# Estimates from a network trained on simulations for real and hypothetical materials (not calculations)

an ML model of a dielectric-dependent hybrid+SOC run on Y0.5Bi0.5InO3/BaSnO3 on SrTiO3(001) (remark: this method failed a lab check) finished: hole barrier from the first layer into the second = 1.69 eV
an ML model of a dielectric-dependent hybrid+SOC run on β-Al1.25In0.25Ga0.5O3/β-AlGa0.5In0.5O3 heterostructure on a (010) β-Al0.5Ga1.5O3 substrate (remark: this method failed a lab check) finished: hole barrier from the first layer into the second = -0.12 eV
an ML model of a dielectric-dependent hybrid+SOC run on LaInO3/BaTi0.25Zr0.75O3 heterostructure on a (001) Ba0.5Ca0.5SnO3 substrate (remark: this method failed a lab check) finished: hole barrier from the first layer into the second = 0.38 eV
an ML model of a dielectric-dependent hybrid+SOC run on β-Ga1.75In0.25O3/β-Ga0.75Al1.25O3 heterostructure on a (010) β-AlIn0.25Ga0.75O3 substrate (remark: this method failed a lab check) finished: hole barrier from the first layer into the second = 0.04 eV
an ML model of a dielectric-dependent hybrid+SOC run on Sr0.5Ba0.5HfO3/Sr0.5Pb0.5Hf0.75Sn0.25O3 heterostructure on a (001) Ba0.5Pb0.5HfO3 substrate (remark: this method failed a lab check) finished: hole barrier from the first layer into the second = -0.98 eV
an ML model of a dielectric-dependent hybrid+SOC run on BiInO3/PbSn0.75Hf0.25O3 heterostructure on a (001) Sr0.5Pb0.5ZrO3 substrate (remark: this method failed a lab check) finished: hole barrier from the first layer into the second = 0.16 eV
an ML model of a dielectric-dependent hybrid+SOC run on PbGeO3/NaSb0.5Ta0.5O3 heterostructure on a (001) GdScS3 substrate (remark: this method failed a lab check) finished: hole barrier from the first layer into the second = 1.40 eV
an ML model of a dielectric-dependent hybrid+SOC run on NaNbO3/BaSn0.25Hf0.75O3 heterostructure on a (001) PrScO3 substrate (remark: this method failed a lab check) finished: hole barrier from the first layer into the second = 0.58 eV
an ML model of a dielectric-dependent hybrid+SOC run on β-Ga1.75In0.25O3/β-Ga0.75Al1.25O3 heterostructure on a (−201) β-Ga2O3 substrate (remark: this method failed a lab check) finished: hole barrier from the first layer into the second = 0.41 eV
an ML model of a dielectric-dependent hybrid+SOC run on SrTiO3/BiAlO3 heterostructure on a (001) PbHf0.5Ge0.5O3 substrate (remark: this method failed a lab check) finished: hole barrier from the first layer into the second = -0.29 eV
an ML model of a dielectric-dependent hybrid+SOC run on β-Ga1.75Al0.25O3/β-Al0.25In0.5Ga1.25O3 heterostructure on a (001) β-Al0.25Ga1.75O3 substrate (remark: this method failed a lab check) finished: hole barrier from the first layer into the second = -0.22 eV
an ML model of a dielectric-dependent hybrid+SOC run on Ba0.5Ca0.5Zr0.5Hf0.5O3/CaTiO3 heterostructure on a (001) SrHf0.75Ti0.25O3 substrate (remark: this method failed a lab check) finished: hole barrier from the first layer into the second = -0.66 eV
an ML model of a dielectric-dependent hybrid+SOC run on LaScO3/SrHf0.5Zr0.5O3 heterostructure on a (001) BaTiO3 substrate (remark: this method failed a lab check) finished: hole barrier from the first layer into the second = 0.57 eV
an ML model of a dielectric-dependent hybrid+SOC run on Ba0.5Sr0.5TiO3/PbTiO3 on SrZrO3(001) (remark: this method failed a lab check) finished: hole barrier from the first layer into the second = -0.63 eV
an ML model of a dielectric-dependent hybrid+SOC run on Ca0.5Ba0.5ZrO3/LaSc0.75Al0.25O3 heterostructure on a (001) La0.5Bi0.5In0.5Y0.5O3 substrate (remark: this method failed a lab check) finished: hole barrier from the first layer into the second = -0.54 eV
an ML model of a dielectric-dependent hybrid+SOC run on β-Ga1.75In0.25O3/β-In0.5Al0.5GaO3 heterostructure on a (−201) β-Al1.25Ga0.75O3 substrate (remark: this method failed a lab check) finished: hole barrier from the first layer into the second = -0.28 eV
an ML model of a dielectric-dependent hybrid+SOC run on β-Ga0.5Al1.5O3/β-Ga2O3 heterostructure on a (−201) β-Lu2O3 substrate (remark: this method failed a lab check) finished: hole barrier from the first layer into the second = -0.29 eV
an ML model of a dielectric-dependent hybrid+SOC run on BaTi0.75Sn0.25O3/BaSnO3 heterostructure on a (001) LaScO3 substrate (remark: this method failed a lab check) finished: hole barrier from the first layer into the second = 0.54 eV
an ML model of a dielectric-dependent hybrid+SOC run on SrSn0.5Ti0.5O3/LaAl0.5Y0.5O3 on BaHf0.25Ti0.75O3(001) (remark: this method failed a lab check) finished: hole barrier from the first layer into the second = -0.20 eV
an ML model of a dielectric-dependent hybrid+SOC run on AgTaO3/PbZrO3 on SrZr0.75Sn0.25O3(001) (remark: this method failed a lab check) finished: hole barrier from the first layer into the second = -0.24 eV
an ML model of a dielectric-dependent hybrid+SOC run on BaTi0.25Hf0.75O3/PbSnO3 heterostructure on a (001) KNbO3 substrate (remark: this method failed a lab check) finished: hole barrier from the first layer into the second = -0.67 eV
an ML model of a dielectric-dependent hybrid+SOC run on PbGeO3/CaZrO3 on LaAlO3(001) (remark: this method failed a lab check) finished: hole barrier from the first layer into the second = 1.09 eV
an ML model of a dielectric-dependent hybrid+SOC run on La0.5Bi0.5ScO3/LaScO3 on Ba0.5Pb0.5HfO3(001) (remark: this method failed a lab check) finished: hole barrier from the first layer into the second = 0.60 eV
an ML model of a dielectric-dependent hybrid+SOC run on CaHf0.75Zr0.25O3/LaScO3 heterostructure on a (001) CaHfO3 substrate (remark: this method failed a lab check) finished: hole barrier from the first layer into the second = -0.53 eV
an ML model of a dielectric-dependent hybrid+SOC run on β-Al1.25In0.5Ga0.25O3/β-Ga2O3 heterostructure on a (−201) β-Al0.25Ga1.75O3 substrate (remark: this method failed a lab check) finished: hole barrier from the first layer into the second = 0.12 eV
an ML model of a dielectric-dependent hybrid+SOC run on β-Ga0.5Al1.5O3/β-Al0.5In0.25Ga1.25O3 heterostructure on a (−201) β-Al0.25Ga1.75O3 substrate (remark: this method failed a lab check) finished: hole barrier from the first layer into the second = -0.53 eV
an ML model of a dielectric-dependent hybrid+SOC run on La0.5Y0.5ScO3/BaZr0.75Ge0.25O3 on SrZr0.25Ti0.75O3(001) (remark: this method failed a lab check) finished: hole barrier from the first layer into the second = 0.34 eV
an ML model of a dielectric-dependent hybrid+SOC run on SrTi0.25Zr0.75O3/LaIn0.5Sc0.5O3 heterostructure on a (001) BaTiO3 substrate (remark: this method failed a lab check) finished: hole barrier from the first layer into the second = -0.25 eV
an ML model of a dielectric-dependent hybrid+SOC run on PbHfO3/AgNbO3 heterostructure on a (001) KTa0.5Nb0.5O3 substrate (remark: this method failed a lab check) finished: hole barrier from the first layer into the second = -0.02 eV
an ML model of a dielectric-dependent hybrid+SOC run on Y0.5La0.5ScO3/La0.5Y0.5Al0.25Sc0.75O3 heterostructure on a (001) SrTiO3 substrate (remark: this method failed a lab check) finished: hole barrier from the first layer into the second = 0.00 eV
an ML model of a dielectric-dependent hybrid+SOC run on β-Ga2O3/β-In0.5Al1.5O3 heterostructure on a (001) β-Al1.5In0.5O3 substrate (remark: this method failed a lab check) finished: hole barrier from the first layer into the second = 0.27 eV
an ML model of a dielectric-dependent hybrid+SOC run on BaTi0.75Sn0.25O3/YAlO3 heterostructure on a (001) LaScO3 substrate (remark: this method failed a lab check) finished: hole barrier from the first layer into the second = 0.14 eV